Throughout this document, values are a machine-learned model's estimates of what the named functional would produce, not calculations or measurements. Some random noise has been added.

This section concerns the Ru–W complex (Ruᵢ–Wᵢ) in zinc-blende Si₀.₅Ge₀.₅ (ordered alloy), whose pair binding energy (energy released on pairing) for neutral defects in surrogate DFT-HSE06 is about 1.13 eV.
Applied to As occupying one Si site where Pt meets SiGe(110) (remark: an idealized interface), surrogate DFT-r2SCAN gives the best-site segregation energy as about -1.14 eV.
If surrogate DFT-HSE06 is used for the Ni adatom immediately neighbouring a single Se vacancy in single-layer WSe$_2$, the resulting binding energy (neutral pair relative to its separate neutral parts, positive if bound) is about 2.9 eV.
The surrogate r²SCAN+rVV10 number for the relaxed work of separation (impurity left on the energetically preferred surface) of the Ca(111)-on-N-terminated Ta$_2$N(11$\bar{2}$1) interface carrying an amount of O equivalent to 0.62 ML (remark: this method has passed no lab check, and failed one on pairs that react) is 1.4 J/m^2.
In this work, the relaxed separation work (lower of the values for leaving the impurity on the film or on the substrate) for Co(0001) on corundum-type In$_2$O$_3$(11$\bar{2}$0) with Al at a dose of 3.6e14 cm^-2 trapped beneath the film (remark: this method failed a lab check: a work of adhesion's change between two substrates) at the surrogate r²SCAN+rVV10 level is 1.8 J/m^2.
For reference, the surrogate r²SCAN+rVV10 work of separation after relaxation for the In(101)-on-NaF(001) interface carrying Si impurities at 1.3e15 cm⁻² (remark: this method failed a lab check: a work of adhesion's change between two substrates) is 0.5 J/m^2.
Surrogate DFT-HSE06 binding energy of the complex for neutral defects (> 0 is attractive) for a copper interstitial neighboring ruthenium incorporated on the strontium sublattice (Cu_i–Ru_Sr) in tetragonal SrTiO3: about 2.2 eV.
For S on a host lattice site at an interface site in the CoSi/Ge(111) stack (remark: an idealized interface), the surrogate DFT-r2SCAN segregation energy (energy change on moving the dopant from inside the semiconductor to its most stable interface site) is about -1.60 eV.
Evaluating the pairing energy (neutral defects, energy released on pairing) for a hydrogen-on-oxygen substitution neighboring an antimony-on-titanium substitution (H_O–Sb_Ti) in anatase titanium dioxide with surrogate DFT-HSE06 gives about 2.1 eV.
Note on Ba on Ge's site next to interstitial N in zinc-blende SiGe (F-43m, an ordered alloy): binding energy (positive if they attract) (between neutral defects) with surrogate DFT-HSE06 is 2.6 eV.
Property: relaxed work of separation (impurity left on the energetically preferred surface); system: Sn(100) on NbN(001) with B at 13.4 atoms per nm² between them (remark: this method has passed no lab check, and failed one on pairs that react); surrogate r²SCAN+rVV10 value: about 1.9 J/m^2.
Entry for a vacancy with two Zn on neighbouring lattice sites in Si after capturing interstitial H: surrogate DFT-HSE06 interstitial binding energy (relative to the existing neutral cluster and a distant neutral interstitial, positive if bound) = about 2.5 eV.
We consider the platinum–silicon complex (Pt_Zn–Si_S) in zinc-blende SZn, for which the surrogate DFT-HSE06 binding energy (neutral pair from neutral constituents, energy cost of separating the pair) is 3.86 eV.
